Estimated by a model fitted to DFT

hafnon (hafnium(IV) silicate), substitutional Be on the Hf site complexed with substitutional Mo on the Hf site (Be_Hf–Mo_Hf)
functional: ML-predicted HSE06
remark: shallow levels aren't counted
E(+2/+1) - E_VBM: 0.59 eV